1. Mg4NiO5 [C2/m]: ML-r²SCAN+U (remark: without LO-TO splitting) top optical phonon 582 cm-1
2. MoN5Zr3 [P-1]: ML-DFT (r2SCAN) plasma energy in r2SCAN 2.30 eV
3. ordered In0.25Al0.75P [P-43m]: ML-r²SCAN and r²SCAN+rVV10 static permittivity 10.2
4. ErAs/AlGaN2(000-1) interface: ML-r²SCAN with HSE06 band edges (remark: this method failed a lab check; 4f levels left out) electron barrier 2.01 eV
5. Ca6Mg(CO3)7 [R-3]: ML-hybrid DFT (HSE06) electronic permittivity 2.60
6. PdSi/GaN(000-1) interface: ML-DFT (r2SCAN) interface energy 1.17 J/m²
7. F-43m YNiBi(110) on top of R-3m KPrS2(10-14): ML-r²SCAN+rVV10 with HSE06 band edges (remark: 4f levels left out) valence offset (film less substrate) 2.61 eV
8. (1 2 1)-oriented Ni6PtRh5 surface [Immm]: ML-DFT (r2SCAN) work function 4.96 eV